compound, space group, system, theory, remark, ionization potential (IP) [eV]
CaRbPSe4(010), "P21/m, #11", from the bulk band edges, ML-HSE06 hybrid DFT, -, 5.80
TiAlScBeO6(010), "Pna21, #33", from the bulk band edges, ML-r2SCAN meta-GGA, -, 7.80
NbCs3Se4(011), "Pnma, #62", from the bulk band edges, ML-r2SCAN+rVV10, -, 4.52
MoZnSr2O6(111), "Fm-3m, #225", from the bulk band edges, ML-r2SCAN meta-GGA, -, 4.95
PtNa2Se3(101), "C2/m, #12", from the bulk band edges, ML-r2SCAN meta-GGA, -, 4.90
BaSe2O7(01-1), "P-1, #2", from the bulk band edges, ML-HSE06 hybrid DFT, -, 9.26
C6H15CdN9O3(13-3), "Cc, #9", from the bulk band edges, ML-r2SCAN+rVV10, -, 6.73
MoSrF6(1-10), "P-1, #2", from the bulk band edges, ML-HSE06 hybrid DFT, -, 7.47
C4H5F2NO2(010), "P21/c, #14", from the bulk band edges, ML-HSE06 hybrid DFT, -, 7.35
NiGeO3(10-17), "R-3, #148", from the bulk band edges, ML-HSE06 hybrid DFT, -, 8.21
LiZnInF6, P321, "(10-10) surface, from the bulk band edges", ML-HSE06 hybrid DFT, -, 10.71
CaGeO3(-112), "P-1, #2", from the bulk band edges, ML-r2SCAN meta-GGA, -, 7.12
Ca3Cu2Be2P4, Cmce, "(010) surface, from the bulk band edges", ML-HSE06 hybrid DFT, -, 2.92
Li2V3Se4, P-3m1, "(0001) surface, from the bulk band edges", ML-HSE06 hybrid DFT, -, 3.44
TbH2Br, R-3m, "(0001) surface, from the bulk band edges", ML-HSE06 hybrid DFT, 4f levels left out, 5.60
Zr3O3N2(100), "Cmcm, #63", from the bulk band edges, ML-r2SCAN meta-GGA, -, 5.40